Estimated by a model fitted to DFT

crystal	theory	remark	work per unit area to separate the interface into two free surfaces [J/m^2]
Pt3Ge (101) [I4/mcm] covered by ZrAl3 (001) [I4/mmm]	ML-estimated r2SCAN+rVV10	-	4.14
GeO2 (110) [P42/mnm] covered by Cr3C (010) [Pnma]	ML-estimated r2SCAN+rVV10	this method failed a lab check: work of separation	3